Formula & Space group & Functional & Remark & Result \\
\hline
monoclinic Al$_2$BaO$_6$Ti & C2/c & ML-r2SCAN with spin–orbit coupling & - & valence-band linear Rashba/Dresselhaus spin-splitting coefficient 0.000 eV Å \\
Zr5Te4 on β-Ga2O3(-201) & - & ML-r2SCAN with HSE06 band edges & this method failed a lab check & Schottky barrier to the valence band 4.5 eV \\